Approximate values: calculated results with some random noise added.

Result for S on N's site next to Ti on Al's site in wurtzite AlN (P63mc), approximate hybrid DFT (HSE06) level, complex binding energy (energy released on pairing) for neutral pair from neutral constituents: about 1.57 eV.
Our approximate hybrid DFT (HSE06) estimate of the complex binding energy (energy released on pairing) for neutral pair from neutral constituents for N substituting for O neighboring the O vacancy in HZO (HfZrO4) (Pc, alloy with ordered site occupancy) (remark: a level of N_O–v_O may be missing) is about 2.1 eV.
Question: For Si substituting for Ga neighboring H in an interstitial position in monoclinic gallium(III) oxide, what is the complex binding energy (energy released on pairing) for neutral pair from neutral constituents in approximate hybrid DFT (HSE06)? Answer: about -0.19 eV.
At the approximate hybrid DFT (HSE06) level, the complex binding energy (energy released on pairing) for neutral pair from neutral constituents for Al on Sc's site next to interstitial H in cubic Sc2O3 (Ia-3) is about 0.06 eV.
Question: For Ca substituting for Hf neighboring Lu substituting for Hf in monoclinic hafnia (P2_1/c) (remark: the host may rearrange around Ca_Hf–Lu_Hf(0); the host may rearrange around Ca_Hf(0)), what is the complex binding energy (energy released on pairing) for neutral pair from neutral constituents in approximate hybrid DFT (HSE06)? Answer: 0.8 eV.
Density functional theory with approximate hybrid DFT (HSE06) puts the complex binding energy (energy released on pairing) for neutral pair from neutral constituents for In substituting for Hf neighboring S substituting for O in monoclinic hafnia (remark: a level of In_Hf–S_O may be missing) at 2.27 eV.
For In substituting for Ga neighboring Li in an interstitial position in monoclinic gallium(III) oxide, the complex binding energy (energy released on pairing) for neutral pair from neutral constituents expected from approximate hybrid DFT (HSE06) is about 0.10 eV.
Modelling Al substituting for La neighboring Y substituting for La in A-type lanthana with approximate hybrid DFT (HSE06), one finds that the complex binding energy (energy released on pairing) for neutral pair from neutral constituents is 0.2 eV.
We report the approximate hybrid DFT (HSE06) complex binding energy (energy released on pairing) for neutral pair from neutral constituents for Cd substituting for Ga neighboring Mn substituting for Ga in gallium(III) nitride (GaN) as about 1.3 eV.
For C substituting for O neighboring F in an interstitial position in m-zirconium dioxide (remark: C_O–F_i(0) can rearrange into a lower defect; the host may rearrange around C_O–F_i(0); C_O–F_i can rearrange into a lower defect; the host may rearrange around F_i(0); F_i can rearrange into a lower defect), the approximate hybrid DFT (HSE06) complex binding energy (energy released on pairing) for neutral pair from neutral constituents is about 4.25 eV.
Note on Mg substituting for Hf neighboring N substituting for O in HZO (HfZrO4) (Pc, alloy with ordered site occupancy) (remark: the host may rearrange around Mg_Hf–N_O(0); the host may rearrange around Mg_Hf(0)): complex binding energy (energy released on pairing) for neutral pair from neutral constituents with approximate hybrid DFT (HSE06) is about 3.15 eV.
For the complex binding energy (energy released on pairing) for neutral pair from neutral constituents of C on O's site next to Lu on Hf's site in monoclinic HfO2 (P21/c), approximate hybrid DFT (HSE06) yields 3.2 eV.
[approximate hybrid DFT (HSE06)] The complex binding energy (energy released on pairing) for neutral pair from neutral constituents for Mg on Zn's site next to a vacancy of Ga in InGaZnO4 (P2/m, an ordered alloy) (remark: the host may rearrange around Mg_Zn–v_Ga(0); the host may rearrange around v_Ga(0); v_Ga can rearrange into a lower defect) is about 0.04 eV.
For a system consisting of Sb on Ge's site next to Sb on Ge's site in rutile GeO2 (P42/mnm), the approximate hybrid DFT (HSE06) complex binding energy (energy released on pairing) for neutral pair from neutral constituents is 0.02 eV.
